Estimated by a model fitted to DFT

alpha-Al2O3, pair made of potassium at the aluminum position and tungsten at the aluminum position (K_Al–W_Al) by estimated hybrid DFT (HSE06) => binding energy (positive if they attract) (K_Al(-2) + W_Al(+1) → K_Al–W_Al(-1)) 1.14 eV
beta-Si3N4, pair made of zirconium at the silicon position and hydrogen at an interstitial site (Zr_Si–H_i) by ML-predicted hybrid DFT (HSE06) => binding energy (positive if they attract) (Zr_Si(-1) + H_i(-1) → Zr_Si–H_i(-2)) 0.25 eV
2H-MoS2 (P6_3/mmc, #194), pair made of indium at the molybdenum position and nickel at an interstitial site (In_Mo–Ni_i) by surrogate hybrid DFT (HSE06) => binding energy (positive if they attract) (between neutral defects) 1.49 eV
diamond-cubic Si, diffusion of silicon-site cobalt via silicon vacancies, q = 0 by ML-predicted hybrid DFT (HSE06) => migration barrier 1.19 eV
wurtzite GaN (P6_3mc, #186), pair made of lithium at the gallium position and yttrium at the gallium position (Li_Ga–Y_Ga) by ML-predicted hybrid DFT (HSE06) => binding energy (positive if they attract) (between neutral defects) 0.35 eV
monoclinic HfO2 (P21/c), N on O's site next to P on O's site by surrogate hybrid DFT (HSE06) => binding energy (positive if they attract) (N_O(+3) + P_O(+5) → N_O–P_O(+8)) 0.51 eV
4H-SiC (P63mc), B on Si's site next to Sn on C's site by ML-hybrid DFT (HSE06) (remark: shallow levels aren't counted) => transition level above valence band (+1/0) 0.95 eV
2H-WS2, pair made of gallium at the tungsten position and a sulfur monovacancy (Ga_W–V_S) by ML-estimated hybrid DFT (HSE06) (remark: shallow levels aren't counted) => transition level above valence band (-2/-3) 1.2 eV